Estimates, from a fitted model

# ML-estimated band-gap energy [electronvolts]; ML-estimated volume per atom [Å³]; ML-estimated fusion temperature [K]; ML-estimated Debye temperature [K]; ML-estimated indentation hardness [GPa]
CsBaC3N3 5.86, 23.7, 660, 142, 1.4
CuS8Cl5 (Fd-3m) 2.02, 25.7, 370, 167, 1.1
Ce14.1Zr0.9B8N25 3.20, 13.48, 2100, 420, 11
Al2Ge2Pb2O9 3.84, 13.42, 1400, 362, 5.9
Ag2CdSiS4 2.72, 21.9, 1200, 230, 1.9
cesium dysprosium bromide (CsDy2Br7) 4.92, 35.3, 990, 123, 0.65
lithium cadmium chloride (Li2CdCl4) (Pnma) 5.63, 21.5, 750, 241, 0.57
YF0.3I2.7 3.73, 39.0, 1100, 132, 1.1